Rough figures, taken from calculations and perturbed at random

germanium, interstitially diffusing Cr carrying total charge +1, unpaired electrons: 5 by approximate HSE06 -> migration barrier (in all three dimensions) 0.07 eV
NiSi2, Pd(Ni) diffusing via V(Ni), fluorite-type by approximate r2SCAN (remark: In r2SCAN the search met a form with two or more host atoms on other elements' sites, 2.0 eV under the path's top) -> migration enthalpy (in all three dimensions) 3.42 eV
HfZrO4 (Pc), nearest-neighbor pair of a vacant Zr site and a V_O vacancy, an ordered alloy by approximate HSE06 -> transition level above valence band (-2/-3) 5.23 eV
ZrO2 (P21/c), C migration by the vacancy mechanism, monoclinic, on O's site, paired with a vacancy of O, charge 0 by approximate r2SCAN -> hopping barrier for long-range diffusion (along [0 1 0]) 2.4 eV
GaN, Fe substituting Ga and migrating via a Ga vacancy in charge state -3, wurtzite, unpaired electrons: 5 by approximate r2SCAN -> migration energy (within the (0 0 1) plane) 2.13 eV
baddeleyite-type HfO2, first-neighbour pair formed by substitutional Ba on the Hf site and Ba at a site normally held by Hf by approximate HSE06 -> binding energy (positive if they attract) (Fermi level at mid-gap) 0.19 eV
c-Si, Al on Si's site next to Ga on Si's site by approximate HSE06 -> binding energy (positive if they attract) (Al_Si(-1) + Ga_Si(-1) + h⁺ → Al_Si–Ga_Si(-1)) 0.24 eV
cubic diamond (C), Ge_C-P_C complex by approximate HSE06 (remark: at or just beyond a band edge in HSE06) -> ε(0/-1) − E_V 5.29 eV
hafnon, HfSiO4, La_Hf-Y_Hf complex by approximate HSE06 -> charge-neutral pair binding energy -0.37 eV
zinc-blende CdTe, interstitial W carrying total charge +1, unpaired electrons: 3 by approximate r2SCAN (remark: The search reached its limit of time before it had tried every likely hop, so a lower path is likelier than usual; If the spin changes on the way, to 5 unpaired electrons, the barrier in r2SCAN could be as low as 0.75 eV) -> migration enthalpy (in all three dimensions) 0.51 eV
BN, Si_int carrying total charge 0, hexagonal, unpaired electrons: 2 by approximate HSE06 -> activation energy for migration (within the (0 0 1) plane) 0.76 eV
rhombohedral LaAlO3, Mg on Al's site next to N on O's site by approximate HSE06 (remark: Mg_Al–N_O(+1) has rearranged away from the named sites; the host may rearrange around Mg_Al–N_O(+1)) -> ε(+2/+1) referenced to the valence band edge 1.78 eV
wurtzite AlN, Hf_Al substitution beside Hf at an Al site by approximate HSE06 -> ε(+1/0) − E_V 4.65 eV
β-Ga2O3 (C2/m), complex of Zn at a Ga site and a V_O vacancy by approximate HSE06 -> binding energy (positive if they attract) (between neutral defects) 1.79 eV
β-Si3N4 (P63/m), Hf on Si's site next to Mg on Si's site by approximate HSE06 -> binding energy (positive if they attract) (Hf_Si(0) + Mg_Si(-1) → Hf_Si–Mg_Si(-1)) 0.36 eV
4H-SiC (P63mc), nearest-neighbor pair of a Si_C substitution and a N_C substitution by approximate HSE06 -> +1/-1 ionization level above the VBM 2.84 eV
hexagonal La2O3, Ge_La-O_i complex by approximate HSE06 (remark: the host may rearrange around O_i(+2)) -> binding energy (positive if they attract) (Ge_La(+1) + O_i(+2) → Ge_La–O_i(+3)) -0.21 eV
α-Al2O3, Ge_Al-N_O pair by approximate HSE06 (remark: Ge_Al–N_O(+4) may not be converged) -> energy gain upon Ge_Al(+1) + N_O(+3) → Ge_Al–N_O(+4) -0.91 eV
zincite (ZnO), N occupying one O site and interstitial Zn on neighbouring sites by approximate HSE06 -> +2/+1 thermodynamic level (from VBM) 0.48 eV
SiGe, ordered as zinc blende (the real alloy is random), P atom occupying a Ge site paired with a vacancy on the Si site by approximate HSE06 -> binding energy when E_F lies at the valence band's top 0.51 eV
YOF, vacancy-mediated La_Y (V_Y partner) [-3], rhombohedral by approximate r2SCAN -> rate-limiting migration barrier (within the (0 0 1) plane) 3.27 eV
alpha-quartz SiO2 (P3221), interstitial H and a vacancy on the Si sublattice on neighbouring sites by approximate HSE06 -> neutral-state association energy 5.27 eV
bixbyite Y2O3, Si_Y substitution paired with a vacant O site by approximate HSE06 -> transition level for -1/-3 relative to the VBM 4.78 eV
InGaZnO4 (P2/m), Ga at a site normally held by Zn and an extra H atom between lattice sites on neighbouring sites, an ordered alloy by approximate HSE06 -> stabilization energy of the pair in Ga_Zn(+1) + H_i(+1) → Ga_Zn–H_i(+2) -0.53 eV
GaSb, mobile interstitial Hf [+1], zinc-blende, unpaired electrons: 3 by approximate HSE06 (remark: If the spin changes on the way, to 1 unpaired electrons, the barrier in r2SCAN could be as low as 1.19 eV) -> activation energy for migration (in all three dimensions) 1.89 eV
α-SnO (P4/nmm), one N atom in place of a host O atom as a nearest neighbour of the N_O substitutional defect by approximate HSE06 -> pair binding energy (N_O(-1) + N_O(-1) → N_O–N_O(-2)) -0.45 eV
MgO, Cl on interstitial sites in the -1 charge state, rock-salt by approximate r2SCAN -> migration enthalpy (in all three dimensions) 0.92 eV
zinc-blende GaAs, nearest-neighbor pair of Si substituting for As and Ga substituting for As by approximate HSE06 -> +1/0 ionization level above the VBM -0.11 eV
Si2N2O (Cmc21), B_Si-B_Si pair by approximate HSE06 (remark: the host may rearrange around B_Si–B_Si(0)) -> neutral binding energy 0.95 eV
anatase TiO2, interstitial Ga in charge state +3 by approximate HSE06 -> migration enthalpy (in all three dimensions) 1.41 eV